{"compound": "a-Si0.59Hf0.34Al0.07O1.965", "method": "ML-r²SCAN+rVV10", "remark": "a learned potential made the glass", "formation energy relative to the pure elements [eV atom⁻¹]": -3.20}
{"compound": "orthorhombic magnesium scandium telluride MgSc2Te4", "space_group": "Pnma, No. 62", "system": "(101) facet", "method": "ML-r²SCAN+rVV10", "VBM depth below vacuum [eV]": 5.25}
{"compound": "tetragonal FeCoBe2 intermetallic", "space_group": "I4/mmm, No. 139", "system": "(001) facet", "method": "ML-r2SCAN meta-GGA", "work function [eV]": 4.29}
{"compound": "Ti2GaN(0001) (P63/mmc)/Na2O(111) (Fm-3m) interface", "method": "ML-r²SCAN+rVV10", "remark": "this method failed a lab check", "interface separation energy [J/m2]": 0.50}
{"compound": "LaN(100) (Fm-3m)/BiVO4(010) (C2/c) interface, lattice match 2", "method": "ML-r²SCAN+rVV10", "remark": "this method failed a lab check", "interface separation energy [J/m2]": 1.03}
{"compound": "AlGaN2(000-1)/V3Rh interface", "method": "ML-r²SCAN with HSE06 band edges", "remark": "this method failed a lab check", "barrier height ΦBn [eV]": 1.87}
{"compound": "hexagonal strontium silver phosphide SrAgP", "space_group": "P63/mmc, No. 194", "system": "lithium-for-strontium substitution (Li_Sr)", "method": "ML-HSE06 hybrid DFT", "remark": "further charges may be stable", "(0/−1) CTL above the VBM [eV]": 0.00}
{"compound": "tetragonal Au2 Ga1 Ge9", "space_group": "P4/mmm, No. 123", "method": "ML-r2SCAN meta-GGA", "plasma frequency [eV]": 5.08}
{"compound": "a-Zn0.77Al0.12Te0.11OxNy (N/(N+O) = 0.5)", "method": "ML-r2SCAN meta-GGA", "remark": "a learned potential made the glass", "dielectric constant κ (static)": 14.0}
{"compound": "La6Hf3Al4Zn6In2", "space_group": "P31m", "system": "(2-1-12) surface", "method": "ML-r2SCAN meta-GGA", "work function [eV]": 3.44}
{"compound": "ZnGa2Se4(100) (I-4) on a Th2N2Te(101) (I4/mmm) substrate", "method": "ML-r²SCAN+rVV10 with HSE06 band edges", "valence band offset Ev(ZnGa2Se4) − Ev(Th2N2Te) [eV]": -2.33}
{"compound": "Mo", "space_group": "Im-3m", "system": "dilute Sn solute", "method": "ML-r2SCAN meta-GGA", "solution energy relative to the elemental solute [eV]": 0.58}